Estimates for ideal, clean interfaces

Task: estimate the ML-r²SCAN+rVV10 result for ZrTe₃(101̄)/TiIr₃(110).
Answer: work of separation W_sep 3.01 J m⁻²

Q: What does ML-r²SCAN+rVV10 give for R-3 ZnTiO3(0001) on C2/m Ga4GeO8(20-1)?
A: The work of separation W_sep is 0.53 J m⁻².

Task: estimate the ML-r²SCAN+rVV10 result for CoPt(100)/Cu₃Au(110).
Answer: work of separation W_sep 4.34 J m⁻²

Q: What does ML-r²SCAN+rVV10 give for RbCaF₃(100)/NaTmS₂(101̄4)?
A: The work of separation W_sep is 0.72 J m⁻².

Task: estimate the ML-r²SCAN+rVV10 result for YCo₅(0001)/Cu₃Al(001).
Answer: work of separation W_sep 3.84 J m⁻²

Task: estimate the ML-r²SCAN+rVV10 result for W₅Si₃(100)/WC(112̄0).
Answer: work of separation W_sep 3.14 J m⁻²

Task: estimate the ML-r²SCAN+rVV10 result for PtGe₂(110)/HfIr₃(100).
Answer: work of separation W_sep 4.05 J m⁻²

Q: What does ML-r²SCAN+rVV10 give for Ir(001) bonded to Ta-terminated Ta₂B(001) (CuAl2 structure) (remark: this method has passed no lab check, and failed one on pairs that react)?
A: The work of separation W_sep is 6.57 J m⁻².

Task: estimate the ML-r²SCAN+rVV10 result for Li(100)/Nb₃B₂(111).
Answer: work of separation W_sep 2.32 J m⁻²

Task: estimate the ML-r²SCAN+rVV10 result for Ta(110)/OsAl₂(101) (remark: this method failed a lab check: work of separation).
Answer: work of separation W_sep 4.04 J m⁻²

Q: What does ML-r²SCAN+rVV10 give for In(101)/BaMoO₄(001) (remark: this method failed a lab check: work of separation)?
A: The work of separation W_sep is 0.41 J m⁻².

Q: What does ML-r²SCAN+rVV10 give for SrTl(111)/TiB(101)?
A: The work of separation W_sep is 2.22 J m⁻².

Q: What does ML-r²SCAN+rVV10 give for TiSb₂(101)/ZrN(100)?
A: The work of separation W_sep is 1.64 J m⁻².

Task: estimate the ML-r²SCAN+rVV10 result for Ti₄O₅(101)/CuTe(001).
Answer: work of separation W_sep 2.04 J m⁻²

Q: What does ML-r²SCAN+rVV10 give for ZrIr₃(100)/BaWO₄(001) (remark: this method failed a lab check: work of separation)?
A: The work of separation W_sep is 1.68 J m⁻².

Task: estimate the ML-r²SCAN+rVV10 result for Ba₂ZnAs₂(110)/Nd₂O₃(0001).
Answer: work of separation W_sep 0.52 J m⁻²

Task: estimate the ML-r²SCAN+rVV10 result for Ta₃S₂(010)/ScGe₂(021).
Answer: work of separation W_sep 0.63 J m⁻²

Task: estimate the ML-r²SCAN+rVV10 result for Fm-3m Co2MnSi(111) on Fm-3m Ca(100).
Answer: work of separation W_sep 2.77 J m⁻²

Q: What does ML-r²SCAN+rVV10 give for R-3m MoB2(01-12) on R-3m NiCl2(0001) (remark: this method failed a lab check: work of separation)?
A: The work of separation W_sep is 0.68 J m⁻².

Task: estimate the ML-r²SCAN+rVV10 result for TlF(001)/Cu₂ZnGeSe₄(101).
Answer: work of separation W_sep 0.33 J m⁻²

Q: What does ML-r²SCAN+rVV10 give for LaS(100)/Ti₃SiC₂(0001)?
A: The work of separation W_sep is 2.04 J m⁻².

Task: estimate the ML-r²SCAN+rVV10 result for Hf(101̄0)/ThIr₅(112̄1).
Answer: work of separation W_sep 5.42 J m⁻²

Q: What does ML-r²SCAN+rVV10 give for Pnnm Zr2Se(100) on Fm-3m Rh(111)?
A: The work of separation W_sep is 3.2 J m⁻².

Task: estimate the ML-r²SCAN+rVV10 result for ZrTe₃(101̄)/CoAl(110).
Answer: work of separation W_sep 1.71 J m⁻²

Task: estimate the ML-r²SCAN+rVV10 result for Pd₂B(101)/K₂Se(110) (remark: this method failed a lab check: work of separation).
Answer: work of separation W_sep 0.94 J m⁻²

Task: estimate the ML-r²SCAN+rVV10 result for SrF₂(110)/ScVO₄(101).
Answer: work of separation W_sep 0.94 J m⁻²

Q: What does ML-r²SCAN+rVV10 give for Sn(100)/AgCl(110) (remark: this method failed a lab check: work of separation)?
A: The work of separation W_sep is 0.79 J m⁻².

Q: What does ML-r²SCAN+rVV10 give for VIr₃(110)/Nb₅Te₄(100)?
A: The work of separation W_sep is 1.87 J m⁻².

Task: estimate the ML-r²SCAN+rVV10 result for CsF(100)/PdP₂O₆(010).
Answer: work of separation W_sep 0.36 J m⁻²

Task: estimate the ML-r²SCAN+rVV10 result for LaPd₃(111)/Mg₄Nb₂O₉(0001) (remark: this method failed a lab check: work of separation).
Answer: work of separation W_sep 1.31 J m⁻²

Task: estimate the ML-r²SCAN+rVV10 result for Ta(110) bonded to Al-terminated Nb₂AlC(0001) (211 MAX structure) (remark: this method has passed no lab check, and failed one on pairs that react).
Answer: work of separation W_sep 4.4 J m⁻²

Task: estimate the ML-r²SCAN+rVV10 result for Sr(111) bonded to LaOBr(001) (matlockite structure) (remark: this method failed a lab check: a work of adhesion's change between two substrates).
Answer: work of separation W_sep 0.4 J m⁻²